Predictions of a model fitted to DFT for known or invented materials (not calculations):

According to ML-r2SCAN meta-GGA, Ti-doped Co at 550 K has a free energy of grain boundary segregation of -0.37 eV.
At the ML-r2SCAN meta-GGA level, Ca-doped Cu at 450 K shows a free energy of grain boundary segregation of -1.41 eV.
According to ML-r2SCAN meta-GGA, Pd-doped Ir at 450 K has a free energy of grain boundary segregation of -0.35 eV.
According to ML-r2SCAN meta-GGA, Be-doped Cu at 650 K has a free energy of grain boundary segregation of -0.40 eV.
At the ML-r2SCAN meta-GGA level, Br in Pt at 600 K shows a free energy of grain boundary segregation of -0.99 eV.
According to ML-r2SCAN meta-GGA, As-doped Al at 750 K has a free energy of grain boundary segregation of -0.47 eV.
According to ML-r2SCAN meta-GGA, Zr-doped Al at 700 K has a free energy of grain boundary segregation of -0.43 eV.
At the ML-r2SCAN meta-GGA level, K-doped W at 900 K shows a free energy of grain boundary segregation of -2.68 eV.
According to ML-r2SCAN meta-GGA, O in Au at 600 K has a free energy of grain boundary segregation of -0.37 eV.
According to ML-r2SCAN meta-GGA, Rh-doped Cu at 500 K has a free energy of grain boundary segregation of -0.13 eV.
At the ML-r2SCAN meta-GGA level, Cd-doped Pt at 600 K shows a free energy of grain boundary segregation of -0.20 eV.
According to ML-r2SCAN meta-GGA, Bi-doped Ni at 650 K has a free energy of grain boundary segregation of -1.15 eV.
At the ML-r2SCAN meta-GGA level, Nb-doped Ru at 550 K shows a free energy of grain boundary segregation of -0.32 eV.
At the ML-r2SCAN meta-GGA level, Ca-doped Rh at 400 K shows a free energy of grain boundary segregation of -1.28 eV.
According to ML-r2SCAN meta-GGA, Tl in Pt at 550 K has a free energy of grain boundary segregation of -0.46 eV.
At the ML-r2SCAN meta-GGA level, Na-doped Au at 550 K shows a free energy of grain boundary segregation of -0.24 eV.
According to ML-r2SCAN meta-GGA, Zr-doped Ta at 800 K has a free energy of grain boundary segregation of -0.52 eV.
According to ML-r2SCAN meta-GGA, V-doped Al at 600 K has a free energy of grain boundary segregation of -0.22 eV.
At the ML-r2SCAN meta-GGA level, S-doped W at 550 K shows a free energy of grain boundary segregation of -2.93 eV.
According to ML-r2SCAN meta-GGA, Mg in Al at 550 K has a free energy of grain boundary segregation of -0.32 eV.
According to ML-r2SCAN meta-GGA, Al-doped Mo at 750 K has a free energy of grain boundary segregation of -0.23 eV.
At the ML-r2SCAN meta-GGA level, H-doped Al at 900 K shows a free energy of grain boundary segregation of -0.18 eV.
According to ML-r2SCAN meta-GGA, Mg-doped Ag at 600 K has a free energy of grain boundary segregation of -0.14 eV.
At the ML-r2SCAN meta-GGA level, Ir-doped Mo at 800 K shows a free energy of grain boundary segregation of -1.25 eV.
At the ML-r2SCAN meta-GGA level, Cl in Ta at 750 K shows a free energy of grain boundary segregation of -1.91 eV.
At the ML-r2SCAN meta-GGA level, N-doped Mo at 600 K shows a free energy of grain boundary segregation of -2.15 eV.
According to ML-r2SCAN meta-GGA, Mg-doped Al at 900 K has a free energy of grain boundary segregation of -0.31 eV.
At the ML-r2SCAN meta-GGA level, Rh in Al at 500 K shows a free energy of grain boundary segregation of -0.51 eV.
According to ML-r2SCAN meta-GGA, Sc-doped Cu at 800 K has a free energy of grain boundary segregation of -0.79 eV.
According to ML-r2SCAN meta-GGA, F-doped Ag at 700 K has a free energy of grain boundary segregation of -0.60 eV.
According to ML-r2SCAN meta-GGA, As-doped Al at 700 K has a free energy of grain boundary segregation of -0.47 eV.